Estimated by a model fitted to DFT

ML-predicted HSE06 gives Mn_Al bound to a nearest-neighbour Al vacancy carrying total charge +1 in Al2O3 (θ-phase) a kinetic barrier to long-range diffusion of 3.02 eV.
surrogate HSE06 gives a F_i interstitial beside Si substituting for Hf in HfO2 in Pca21 a binding energy (positive if they attract) (Si_Hf(+1) + F_i(+1) → Si_Hf–F_i(+2)) of 0.56 eV.
ML-estimated r2SCAN gives S migration by the interstitial mechanism in ZrO2 in P21/c (monoclinic, charge 0) a migration enthalpy of 1.8 eV.
ML-predicted HSE06 gives the 1NN complex of an interstitial Cl atom with a single N interstitial in wurtzite GaN (remark: shallow levels aren't counted) a ε(+1/0) above the valence band maximum of 1.92 eV.
ML-estimated HSE06 predicts that Fe on Si's site next to interstitial Cu in 4H-SiC has a binding energy of the pair in charge state 0 of 1.22 eV.
ML-HSE06 predicts that the C_Hf-Cu_i pair in HfZrO4 in Pc (an ordered alloy) has a fixed-charge binding energy (q = -1) of 2.22 eV.
ML-estimated HSE06 predicts that Ca substituting for Al and a single Cd atom replacing Al side by side in 2H-AlN has a complex binding energy for total charge +1 of 0.26 eV.